Estimated by a model fitted to DFT

wurtzite AlN, S on N's site next to interstitial C / ML-estimated HSE06 (remark: shallow levels aren't counted) / +5/+3 charge-state transition energy above the VBM 0.23 eV
InGaZnO4 in #10, pair made of a vanadium interstitial and N on the O site, chemically ordered alloy / ML-predicted HSE06 (remark: shallow levels aren't counted) / transition level above valence band (+3/+2) 0.44 eV
monoclinic HfO2 in P21/c, complex of beryllium replacing a hafnium atom and a titanium atom occupying a hafnium site / ML-predicted HSE06 (remark: shallow levels aren't counted) / ε(-2/-3) above the valence band maximum 4.26 eV
β-Ga2O3, nearest-neighbor pair of Nb on the Ga site and a N atom occupying an O site / ML-HSE06 (remark: shallow levels aren't counted) / transition level above valence band (+3/+1) 0.96 eV
HfZrO4 in Pc, Ge at a Hf site next to Ti in place of one Hf atom, an ordered alloy / ML-HSE06 (remark: shallow levels aren't counted) / ε(+2/+1) referenced to the valence band edge 0.41 eV
α-Al2O3, H_i defect immediately neighbouring substitutional As on the Al site / ML-predicted HSE06 (remark: shallow levels aren't counted) / ε(-1/-3) above the valence band maximum 6.73 eV
monoclinic ZrO2 in P21/c, Cu_i-Li_i complex / ML-predicted HSE06 (remark: shallow levels aren't counted) / ε(+3/+2) referenced to the valence band edge 2.11 eV
wurtzite GaN, complex of an Y_Ga substitution and a N vacancy / estimated HSE06 (remark: shallow levels aren't counted) / +1/0 level, VBM-referenced 2.7 eV